Compound & Space group & Case & Theory & Remark & Result \\
\hline
amorphous SiO$_2$/HfO$_2$ with a mixed-oxide dipole layer (50% W, 50% Yb) & - & - & ML-r2SCAN & a learned potential made the glass; this method failed a lab check; the HfO2 is largely crystalline & V$_{th}$ shift -0.102 V \\
amorphous Co70Ta30 & - & - & ML-r2SCAN & a learned potential made the glass & ΔE$_{form}$ 0.03 eV/atom \\
NbSiP & P4/nmm & (101) surface & ML-r2SCAN & - & surface formation energy 1.93 J m⁻² \\
PtHf$_3$ & Pm$\bar{3}$n & (1 0 0)-oriented surface & ML-r2SCAN & - & surface formation energy 1.96 J m⁻² \\